HfSe(P$_{2}$Se$_{6}$) (P1), for T = 300 K
functional: ML-r²SCAN+rVV10
constant-volume volumetric heat capacity ρc_v: 1.40 MJ/(m³ K)

NaCo3BSe3S (P63/m), at 300 K
functional: ML-r2SCAN meta-GGA
constant-volume volumetric heat capacity ρc_v: 2.06 MJ/(m³ K)

Rb$_{3}$VOS$_{3}$ (Cmc2$_{1}$), for T = 300 K
functional: ML-r2SCAN meta-GGA
constant-volume volumetric heat capacity ρc_v: 1.27 MJ/(m³ K)

Mg$_{2}$Mn$_{3}$O$_{8}$ (C2/m), for T = 300 K
functional: ML-r²SCAN+U
constant-volume volumetric heat capacity ρc_v: 2.88 MJ/(m³ K)

Ba2Cu(HSeO3)2(SeO3)2 (P-1), at 300 K
functional: ML-r2SCAN meta-GGA
constant-volume volumetric heat capacity ρc_v: 2.00 MJ/(m³ K)

PuCu$_{3}$Fe$_{4}$O$_{12}$ (Im$\bar{3}$), for T = 300 K
functional: ML-r²SCAN+U
constant-volume volumetric heat capacity ρc_v: 3.15 MJ/(m³ K)

Ni$_{2}$CrSbO$_{6}$ (Fm$\bar{3}$m), for T = 300 K
functional: ML-r²SCAN+U
constant-volume volumetric heat capacity ρc_v: 3.04 MJ/(m³ K)

In$_{2}$CuAgGe$_{3}$Se$_{7}$ (P$\bar{1}$), for T = 300 K
functional: ML-r2SCAN meta-GGA
constant-volume volumetric heat capacity ρc_v: 1.58 MJ/(m³ K)

Li$_{2}$CoTe$_{2}$ (Ibam), for T = 300 K
functional: ML-r²SCAN+rVV10
constant-volume volumetric heat capacity ρc_v: 1.63 MJ/(m³ K)

TlBiB$_{2}$O$_{6}$ (R3), for T = 300 K
functional: ML-r2SCAN meta-GGA
constant-volume volumetric heat capacity ρc_v: 2.30 MJ/(m³ K)

SrY2Ta2O9 (Cmc21), at 300 K
functional: ML-r2SCAN meta-GGA
constant-volume volumetric heat capacity ρc_v: 2.48 MJ/(m³ K)

Ra$_{3}$SrMg$_{2}$Ge$_{4}$O$_{14}$ (Cm), for T = 300 K
functional: ML-r2SCAN meta-GGA
constant-volume volumetric heat capacity ρc_v: 2.05 MJ/(m³ K)

ordered Mg$_{0.8}$Cd$_{0.2}$Se (P3m1), for T = 300 K
functional: ML-r²SCAN+rVV10
constant-volume volumetric heat capacity ρc_v: 1.45 MJ/(m³ K)

SrMg$_{2}$WN$_{4}$ (Pmn2$_{1}$), for T = 300 K
functional: ML-r2SCAN meta-GGA
constant-volume volumetric heat capacity ρc_v: 2.10 MJ/(m³ K)

BaSnTe$_{2}$ (P2$_{1}$/c), for T = 300 K
functional: ML-r²SCAN+rVV10
constant-volume volumetric heat capacity ρc_v: 1.07 MJ/(m³ K)

strontium samarium oxide (SrSm$_{2}$O$_{4}$) (Pm), for T = 300 K
functional: ML-r2SCAN meta-GGA
constant-volume volumetric heat capacity ρc_v: 2.25 MJ/(m³ K)